Estimated by a model fitted to DFT

Calculations on Fm-3m PtIn2(111) on P-421c Pd4Se(001) with ML-estimated r2SCAN+rVV10 yield a separation work of 3.1 J m-2.
With ML-estimated r2SCAN+rVV10, we obtain for Al (111) [Fm-3m] deposited on Pt2Si (100) [I4/mmm] a separation work of 3 J m-2.
Calculations on CsAu (110) [Pm-3m] deposited on ZrO2 (110) [Fm-3m] with ML-estimated r2SCAN+rVV10 yield a separation work of 0.6 J m-2.
Calculations on CuAu (001) [P4/mmm] deposited on LaZn5 (10-10) [P6/mmm] with ML-estimated r2SCAN+rVV10 yield a separation work of 3.2 J m-2.
Calculations on MnGa (001) [P4/mmm] deposited on Cs2PtCl6 (100) [Fm-3m] with ML-estimated r2SCAN+rVV10 (remark: this method failed a lab check: work of separation) yield a separation work of 0.5 J m-2.
With ML-estimated r2SCAN+rVV10, we obtain for HfSi2 (021) [Cmcm] deposited on CaCN2 (01-12) [R-3m] (remark: this method failed a lab check: work of separation) a separation work of 0.7 J m-2.
With ML-estimated r2SCAN+rVV10, we obtain for Rh2P (110) [Fm-3m] deposited on Sr2Ru3O10 (100) [C2/m] a separation work of 1.4 J m-2.
With ML-estimated r2SCAN+rVV10, we obtain for Mo3Si (100) [Pm-3n] deposited on Zr9S2 (001) [I41/amd] a separation work of 4.5 J m-2.
With ML-estimated r2SCAN+rVV10, we obtain for CsHgF3 (100) [Pm-3m] deposited on Lu2O3 (100) [Ia-3] a separation work of 2.3 J m-2.
Calculations on NbAu2 (10-10) [P6/mmm] deposited on CaGa4O7 (100) [C2/c] with ML-estimated r2SCAN+rVV10 (remark: this method failed a lab check: work of separation) yield a separation work of 3.4 J m-2.
With ML-estimated r2SCAN+rVV10, we obtain for Fe (100) [Im-3m] deposited on Ti8Se3 (001) [C2/m] a separation work of 3.8 J m-2.
Calculations on Pm-3m ScRh3(111) on P6/mmm YB2(10-11) with ML-estimated r2SCAN+rVV10 yield a separation work of 3.6 J m-2.
With ML-estimated r2SCAN+rVV10, we obtain for C2/c LaNbO4(110) on Pmc21 AlGaN2(010) [wurtzite (10-10)] a separation work of 1.3 J m-2.
With ML-estimated r2SCAN+rVV10, we obtain for Pd3S (001) [Cmcm] deposited on TiGa3 (101) [I4/mmm] a separation work of 3.1 J m-2.
With ML-estimated r2SCAN+rVV10, we obtain for TiAl (110) [P4/mmm] deposited on ScB2 (0001) [P6/mmm] a separation work of 5.7 J m-2.
With ML-estimated r2SCAN+rVV10, we obtain for MoO3 (100) [Pnma] deposited on CsCl (110) [Pm-3m] a separation work of 0.2 J m-2.
Calculations on PbI2 (0001) [P63mc] [4H polytype] deposited on BaMoO4 (001) [I41/a] with ML-estimated r2SCAN+rVV10 yield a separation work of 0.2 J m-2.
With ML-estimated r2SCAN+rVV10, we obtain for Re (10-10) [P63/mmc] deposited on MgSb2O6 (100) [P42/mnm] (remark: this method failed a lab check: work of separation) a separation work of 3.1 J m-2.
Calculations on TiRu (110) [Pm-3m] deposited on BeO (11-20) [P63mc] with ML-estimated r2SCAN+rVV10 (remark: this method failed a lab check: work of separation) yield a separation work of 1.3 J m-2.
With ML-estimated r2SCAN+rVV10, we obtain for a Tl (0001) coating on LaInO3 (010) (orthorhombic perovskite structure) (remark: this method failed a lab check: a work of adhesion's change between two substrates) an ideal work of separation (W_sep) of 1.7 J m-2.
Calculations on YPtSb (110) [F-43m] deposited on BeS (110) [F-43m] with ML-estimated r2SCAN+rVV10 yield a separation work of 0.9 J m-2.
Calculations on LuMg (100) [Pm-3m] deposited on LiCl (100) [Fm-3m] with ML-estimated r2SCAN+rVV10 (remark: this method failed a lab check: work of separation) yield a separation work of 0.9 J m-2.
Calculations on TiN (100) [Fm-3m] deposited on SrGa4 (112) [I4/mmm] with ML-estimated r2SCAN+rVV10 yield a separation work of 1.2 J m-2.
With ML-estimated r2SCAN+rVV10, we obtain for Pm-3m TbZn(110) on I41/amd TbVO4(110) (remark: this method failed a lab check: work of separation) a separation work of 1.7 J m-2.
With ML-estimated r2SCAN+rVV10, we obtain for Fm-3m KBr(100) on P213 RuSi(110) a separation work of 0.4 J m-2.
Calculations on Fm-3m Pd(110) on Cmcm NiB(111) with ML-estimated r2SCAN+rVV10 yield a separation work of 3.7 J m-2.
With ML-estimated r2SCAN+rVV10, we obtain for TmMg (110) [Pm-3m] deposited on Ta (110) [Im-3m] a separation work of 3.1 J m-2.
With ML-estimated r2SCAN+rVV10, we obtain for Pnma Ni3B(001) on Fddd InOF(100) (remark: this method failed a lab check: work of separation) a separation work of 2.3 J m-2.
With ML-estimated r2SCAN+rVV10, we obtain for a Ca (111) coating on NiSi (210) (MnP structure) (remark: this method has passed no lab check, and failed one on pairs that react) an ideal work of separation (W_sep) of 2.6 J m-2.
With ML-estimated r2SCAN+rVV10, we obtain for P-6m2 WC(11-20) on P63/mmc Co(10-11) a separation work of 4.4 J m-2.
With ML-estimated r2SCAN+rVV10, we obtain for Nb5Ge3 (101) [I4/mcm] deposited on MgSiAs2 (100) [I-42d] (remark: this method failed a lab check: work of separation) a separation work of 2.5 J m-2.
With ML-estimated r2SCAN+rVV10, we obtain for Pm-3m ZrRh3(110) on Pm-3m LaAlO3(110) (remark: this method failed a lab check: work of separation) a separation work of 2.2 J m-2.